TaNbS3 (Cm) was studied in ML-r2SCAN, where its average LTC at 300 K excluding isotope scattering, from r2SCAN Boltzmann transport calculations equals 33 W/mK.
Within ML-r²SCAN+U, K$_{2}$MgO$_{6}$Pt$_{2}$ (C2/m) (temperature: 300 K) is found to have a κ$_{L}$ (isotopically pure) of 10.6 W/mK.
CsF$_{6}$KRh (P312) (temperature: 300 K) was studied in ML-r²SCAN+U, where its κ$_{L}$ (isotopically pure) equals 0.74 W/mK.
Within ML-r²SCAN+rVV10, CaCl$_{2}$ (calcium dichloride) (Pnma) (temperature: 300 K) is found to have a κ$_{L}$ (isotopically pure) of 1.73 W/mK.
ordered Mg$_{0.4}$Zn$_{0.6}$Se$_{0.2}$S$_{0.8}$ (Imm2) (temperature: 300 K) was studied in ML-r2SCAN, where its κ$_{L}$ (isotopically pure) equals 13.4 W/mK.
Within ML-r2SCAN, HoNaO$_{4}$Si (P2$_{1}$/c) (temperature: 300 K) is found to have a κ$_{L}$ (isotopically pure) of 3.7 W/mK.
Within ML-r2SCAN, CaHCl (calcium hydride chloride) (P4/nmm) (temperature: 300 K) is found to have a κ$_{L}$ (isotopically pure) of 4.9 W/mK.
Within ML-r2SCAN, O$_{4}$STe (Ima2) (temperature: 300 K) is found to have a κ$_{L}$ (isotopically pure) of 1.83 W/mK.
Within ML-r2SCAN, BaS$_{4}$Zn$_{3}$ (I-42m) is found to have an average LTC at 300 K excluding isotope scattering, from r2SCAN Boltzmann transport calculations of 2.28 W/mK.
TlSc(SO4)2 (P-3m1) (temperature: 300) was studied in ML-r2SCAN, where its average LTC at 300 K excluding isotope scattering, from r2SCAN Boltzmann transport calculations equals 0.95 W/mK.
Within ML-r2SCAN, Ga2S3 (Fdd2) is found to have an average LTC at 300 K excluding isotope scattering, from r2SCAN Boltzmann transport calculations of 5.0 W/mK.
In$_{2}$P$_{3}$RbZn (Ama2) (temperature: 300 K) was studied in ML-r2SCAN, where its κ$_{L}$ (isotopically pure) equals 1.83 W/mK.